These calculated values have been blurred a little, so none is exact.

The approximate r2SCAN meta-GGA result for the migration barrier for 3D percolation of indium interstitial migration in rhombohedral lanthanum aluminate (q = +3) (remark: The lowest form distorts the whole of the smaller supercell, so paths through it had only the larger one's lighter search) is about 1.65 eV.
Based on approximate HSE06 + spin-orbit coupling, the E_seg relative to the bulk for Si-site In at the junction of amorphous Ti0.62(Si,Ge)0.38 with Si0.5Ge0.5 (sample no. 1, layer 4, site no. 1, local environment: 2 Ge, 2 Si) is estimated at 0.1 eV.
When gallium interstitial migration in α-quartz germanium dioxide (q = +3) is treated with approximate r2SCAN meta-GGA, the migration barrier ΔE_m in all three dimensions (upper limit) is about 1.57 eV.
Note that the approximate r2SCAN meta-GGA energy relative to the main interface site (Ga site, third atomic layer of GaAs) for a substitutional Be impurity (Al or Ga site) at the Al0.25Ga0.75As/GaAs(001) interface (1.56×10¹⁴ per cm²) is -0.07 eV.
For the φ_Bn for P4132 Ta3Al2C(100) on Ia-3 Sc2O3(100) (remark: this method failed a lab check: a barrier's change between two metals on one substrate), the approximate r2SCAN+rVV10 with HSE06 band edges value is 1.23 eV.
Approximate r2SCAN meta-GGA E_m in the (0 0 1) plane for S migration by the vacancy mechanism in WSe2 (P63/mmc, bulk 2H, on Se's site, paired with a vacancy of Se, charge 0): 3.36 eV.
For Pnma YF3(010) on Immm CsO(011), approximate r2SCAN+rVV10 with HSE06 band edges gives the E_c(YF3) - E_c(CsO) as about -1.11 eV.
At the approximate r2SCAN (Ansatz, on VASP's structure) level, the E_seg relative to the bulk for substitutional Ga on Ge site 5 of plane 3, with 2 Ge and 2 Si nearest neighbors, in wide sample 7 of an amorphous Ti0.50(Si,Ge)0.50 contact to Si0.5Ge0.5 is about -0.05 eV.
In this work, the binding energy (positive = bound) for neutral pair from neutral constituents for a pair made of interstitial hydrogen and a strontium-on-hafnium substitution (H_i–Sr_Hf) in HZO (Pc, No. 7, an ordered alloy) at the approximate HSE06 hybrid DFT level is about 4.4 eV.
The entry for diffusion of the Sn_Si-V_Si complex in 3C-silicon carbide (q = +1, unpaired electrons: 1) records the approximate HSE06 hybrid DFT energy at the top of the highest solute-atom jump as 6.5 eV.
Approximate HSE06 hybrid DFT | a pair made of a scandium-on-gallium substitution and a boron-on-gallium substitution (Sc_Ga–B_Ga) in gallium nitride | binding energy (positive = bound) for neutral pair from neutral constituents | about 0.24 eV
Density functional theory with approximate HSE06 hybrid DFT puts the binding energy (positive = bound) for (Al_Zr–Si_Hf)^{0} from Al_Zr^{-1} + Si_Hf^{+1} for a pair made of a silicon-on-hafnium substitution and an aluminum-on-zirconium substitution (Si_Hf–Al_Zr) in HZO (Pc, No. 7, an ordered alloy) at about 0.8 eV.
In the case of cobalt interstitial migration in bixbyite indium oxide (q = +3) (remark: At the highest saddle the closed shell isn't the lowest electronic state; If the spin changes on the way, to 2 unpaired electrons, the barrier in r2SCAN in the smaller cell could be as low as 1.27 eV; If the spin changes on the way, to 4 unpaired electrons, the barrier in r2SCAN could be as low as 1.04 eV; If the spin changes on the way, to 4 unpaired electrons, the barrier in HSE06 could be as low as 0.83 eV), the migration barrier for 3D percolation from approximate HSE06 hybrid DFT is 1.5 eV.
With approximate r2SCAN+rVV10 with HSE06 band edges, the E_c(As2Te3) - E_c(Si3Ge) for C2/m As2Te3(001) on P-4m2 Si3Ge(110) [diamond structure (100)] is 0.08 eV.
We consider In for Si in plane 4 (site 4, with 4 Si as neighbours) at a contact of amorphous Mo0.33Si0.67 on Si, sample 4, for which the approximate r2SCAN (VASP, relaxed, spin orbit: False) electron SBH shift is 0.3 eV.
